Task: estimate the ML-r2SCAN+rVV10 result for Mn3MoTaP5 (Pnnm, #58).
Answer: density 7.05 g/cm³